# Properties predicted by machine learning for possibly hypothetical materials

We ran ML-r2SCAN+rVV10 on monolayer PtS2 contacted by Cd(10-10) and found that its unrelaxed work of separation is 0.5 J/m².
We ran ML-DFT-r2SCAN on Sr9Ca3Te2S10 (Pc) and found that its static permittivity is 12.
We ran ML-DFT-r2SCAN on SnCe2O6 (P-3m1) and found that its mean electron mass is 14 m_e.
When a film of Ta(110) on Ta2O5(100) is calculated with ML-r2SCAN+rVV10 (remark: this method failed a lab check), the work of separation is 2.6 J/m².
We ran ML-r2SCAN on a learned potential's paths on Ge(i) diffusion in YCo2Ge2 (I4/mmm) (path: the easiest) and found that its migration barrier is 0.7 eV.
We ran ML-DFT-HSE06 on a (10-10)-oriented surface of Cs6K2Gd2Hf4O15 (P3_121) (from the bulk band edges) and found that its ionization energy is 4.2 eV.
We ran ML-GW (G₀W₀@r2SCAN) on SmPtF7 (P2_1/c) (remark: 4f levels left out) and found that its estimated band gap is 6.6 eV.
When carbon vacancy diffusion in Y5Si3BiPd5C4 (Amm2) (path: the easiest) is calculated with ML-r2SCAN on a learned potential's paths, the migration barrier is 2.3 eV.
When Ba2Ti2Cd17Ga2Pt (Cm) is calculated with ML-DFT-r2SCAN, the bulk modulus is 57 GPa.
When amorphous Lu95Co5 oxide is calculated with ML-r2SCAN+rVV10 (remark: a learned potential made the glass), the Young's modulus is 120 GPa.
We ran ML-r2SCAN+rVV10 on BaAl2S4 (Cc) and found that its mean electron mass is 0.9 m_e.
We ran ML-r2SCAN+rVV10 on monolayer GaS contacted by Pb(111) and found that its unrelaxed work of separation is 0.3 J/m².